Surrogate-model predictions

| Crystal | Method | Remark | Result |
|---|---|---|---|
| RhTe (10-10)/AlAs (110) stack | ML-predicted r²SCAN+rVV10 | this method failed a lab check: work of separation | work per unit area to separate the interface into two free surfaces 1.1 J/m^2 |
| Ir(001) on Ga-ended Ti2GaC(0001) (211 MAX structure) | ML-predicted r²SCAN+rVV10 | this method has passed no lab check, and failed one on pairs that react | reversible work per unit area to separate the interface into two free surfaces 5.1 J/m^2 |